Surrogate-model predictions

I4_1/amd YSi2 (101) grown on Fm-3m Xe (111) by ML-predicted r2SCAN+rVV10 (remark: this method failed a lab check: work of separation) => W_sep 0.22 J m⁻²
R-3m RbLuS2 (0001) grown on I-42d ZnSnP2 (110) by ML-predicted r2SCAN+rVV10 => W_sep 0.25 J m⁻²
Fm-3m TaN(100) on P4/mbm V3B2(100) by ML-predicted r2SCAN+rVV10 => W_sep 5.22 J m⁻²
P2_1/m TaSe3 (10-1) grown on F-43m CuBr (111)A by ML-predicted r2SCAN+rVV10 (remark: this method failed a lab check: work of separation) => W_sep 0.35 J m⁻²